Estimated by a model fitted to DFT

wurtzite AlN, interstitial Mo atom in the +1 charge state | estimated HSE06 | diffusion barrier 2.07 eV
bulk 2H-WS2, Al on W's site next to K on W's site | ML-predicted HSE06 | complex binding energy for total charge -1 1.61 eV
Sc2O3 (Ia-3), cadmium migration by the vacancy mechanism, bixbyite, on Sc's site, paired with a vacancy of Sc, charge -3 | ML-predicted r2SCAN | migration energy 2.49 eV
Hf0.5Zr0.5O2 in hafnia's polar orthorhombic form, with Hf and Zr in alternate (001) planes, nearest-neighbour pair of the Zr monovacancy and W substituting for Hf | ML-HSE06 | binding energy when E_F lies at mid-gap 1.95 eV
C (Fd-3m), extra Co atom between lattice sites next to the N-on-C substitution | ML-estimated HSE06 | charge-conserving binding energy for N_C(-1) + Co_i(0) → N_C–Co_i(-1) 2.36 eV
SiC (P63mc), S hopping via vacancies, 4H, on C's site, paired with a vacancy of C, charge -1 | estimated r2SCAN | migration barrier 3.32 eV
monoclinic HfO2, K at an interstitial site paired with a vacancy on the O sublattice at nearest-neighbour distance | ML-HSE06 | charge-conserving binding energy for v_O(+1) + K_i(+1) → v_O–K_i(+2) 0.15 eV
α-Al2O3 (R-3c), nearest-neighbour pair of substitutional La on the Al site and the In_Al substitutional defect | ML-HSE06 | binding energy (positive if they attract) (In_Al(0) + La_Al(+1) → In_Al–La_Al(+1)) 0.24 eV